Properties predicted by machine learning for materials that may not exist:

Formula  Symmetry  System  Method  Remark  Result
Sr₃Ge₂Si₂  C2/m, monoclinic  (001) surface plane  ML-r2SCAN meta-GGA  -  WF 3.01 eV
melt-quenched amorphous In₀.₈₉Mg₀.₁₁O₁.₄₄₅  -  -  ML-r²SCAN+rVV10  a learned potential made the glass  Young's modulus (Y) 111 GPa
interface of CaSnO₃ with SrSn₀.₂₅Ti₀.₇₅O₃ grown on CaTiO₃(001)  -  -  an ML model of a dielectric-dependent hybrid with spin–orbit coupling  this method failed a lab check  valence band lineup (CaSnO₃ measured from SrSn₀.₂₅Ti₀.₇₅O₃) -0.72 eV
YTiO3Br  C2/m  -  ML-r²SCAN+rVV10  -  shear modulus G 37.1 GPa
film of La(001) on VC(001)  -  -  ML-r²SCAN+rVV10  this method failed a lab check  work of separation W_sep 2.43 J m-2
Mg₁₀PdPt₇  R3̄m, rhombohedral  (123̄8) surface plane  ML-r2SCAN meta-GGA  -  E_surf 1.28 J m-2
ScFeTe5O13  P3m1  -  ML-r²SCAN+rVV10  -  electron band mass 24.6 m_e
Td-WTe₂/1L-MoSi₂N₄  -  -  ML-r²SCAN+rVV10  -  ideal work of separation (unrelaxed) 0.26 J m-2
Mg3Ir2Ag  P4/mmm  -  ML-r2SCAN meta-GGA  -  plasma energy 5.55 eV
a-Co₂₂Fe₁₉Ni₃₁Ta₂₈  -  -  ML-r2SCAN meta-GGA  a learned potential made the glass; the modulus is about 15% above a fully relaxed glass's  Young's modulus (Y) 153 GPa
Zr(101̄0)/1L-PtSe₂  -  -  ML-r²SCAN+rVV10 with HSE06 band edges  this method failed a lab check  electron injection barrier 1.66 eV
Mg2RuGe  P63/mmc  -  ML-r²SCAN+rVV10  -  shear modulus G 47.7 GPa
monoclinic Nb₂O₅(100) covered by hexagonal WN(0001)  -  -  ML-r²SCAN+rVV10  this method failed a lab check  work of separation W_sep 3.33 J m-2
ScCrO₂Cl₂  Pmm2, orthorhombic  -  ML-r²SCAN+U and HSE06  -  static dielectric constant ε_0 8.5
Th14YAl  P4/mmm  -  ML-r2SCAN meta-GGA  -  shear modulus G 33.1 GPa
melt-quenched amorphous As₈Ge₁₄Sb₁₂Se₆₆  -  -  an ML model of a learned potential  -  dens. 4.39 g cm⁻³
C18H14N4O6Zn  P-1  -  ML-r²SCAN+rVV10  -  compression modulus 20.7 GPa
melt-quenched amorphous Ta₀.₅₅Al₀.₃₂Y₀.₁₃O₂.₀₅  -  -  ML-r²SCAN+rVV10  a learned potential made the glass  energy of formation -3.19 eV/atom
C₂₄H₄₄N₂O₄  P1̄, triclinic  -  ML-r²SCAN+rVV10  -  predicted E_gap 3.91 eV
melt-quenched amorphous Sc₀.₇Si₀.₃O₁.₆₅  -  -  ML-r²SCAN with HSE06's shift  a learned potential made the glass; this method failed a lab check  predicted Tauc optical gap 5.75 eV
BL Mg₂Tl₂Te₅  -  -  ML-r²SCAN+rVV10  this method failed a lab check  ideal work of separation 0.292 J m-2
Sb₄Se₃SI₄  Pm, monoclinic  -  ML-r²SCAN+rVV10  -  compression modulus 20.6 GPa
BaSrCu  Pm, monoclinic  single Ba ↔ Cu site swap, charge: 0  ML-r2SCAN meta-GGA  -  E_f (close antisite pair) 1.92 eV
NbMnIrO₆  P4₂nm, tetragonal  for T = 300 K  ML-r²SCAN+U  -  lattice thermal conductivity κ_pure of isotopically pure material 9.4 W/m-K